Estimates, from a fitted model

For each compound: ML-estimated formation enthalpy [eV/atom]; ML-estimated tensile modulus [GPa]; ML-estimated Debye temperature [kelvin]; ML-estimated atomic volume [Å³]
Sr11K3: 0.01, 10, 127, 59
SrB2H8: -0.36, 31, 368, 10.1
TeBr2: -0.32, 19, 125, 34
Co3Se8V2: -0.58, 76, 250, 18.3
Li2Bi: -0.55, 41, 201, 21
HoIO: -3.0, 61, 203, 23
Cd3N2: 0.25, 110, 279, 15.5
TbBrO: -3.3, 70, 239, 20
YNaK2F6: -3.6, 51, 346, 16.4
NiCo6: -0.03, 210, 455, 11.1
AlCl3F12O6: -1.3, 16, 214, 14.2
Br5Pt: -0.34, 19, 119, 30
SiMo2Pb4O12: -1.9, 53, 230, 15.6
TaF3: -2.9, 79, 259, 13.4
Hg2Tm: -0.49, 90, 182, 23
Cd2C: 0.58, 110, 291, 16.3
Fe2S3: -0.54, 100, 376, 15.9
CdAuGd4: -0.47, 62, 173, 28
CoScCa2O5: -2.9, 150, 472, 12.6
Dy2NiO4: -3.1, 190, 384, 12.1
Ca2K6Si5F30: -3.6, 33, 302, 14.3
SrSiF6: -3.8, 67, 368, 12.1
Er0.96Eu0.04CoO2.985: -2.7, 260, 485, 10.2
SrLi2F4 [P21/c, #14]: -3.6, 75, 441, 12.0